A machine-learned model estimated all of the following values to approximate the stated functional; they are not calculations or measurements. Some random noise has been added.

Note on the first-neighbour pair formed by Hf substituting for Ge and an interstitial Zr atom in SiGe, ordered as zinc blende (the real alloy is random): pair binding energy (energy of the isolated neutral defects minus that of the neutral pair) with ML-predicted HSE06 is 1.2 eV.
Density functional theory with ML-predicted HSE06 puts the binding energy (energy released when two neutral defects form a neutral pair) for the Pd interstitial and substitutional P on the Ge site on neighbouring sites in SiGe, ordered as zinc blende (the real alloy is random) at 0.7 eV.
In this work, the binding energy (neutral pair relative to its separate neutral parts, positive if bound) for the Cd-on-Ce substitution with a single As atom replacing O as its nearest neighbour in CeO2 (Fm-3m) at the ML-predicted HSE06 level is about 2.3 eV.
For reference, the ML-predicted r2SCAN work of separation after relaxation for an overlayer of Ir(111) on TiN(110) (rock salt structure) with 1.3e15 H atoms per square centimetre at the buried interface (remark: not checked against measurements) is about 1.4 J/m2.
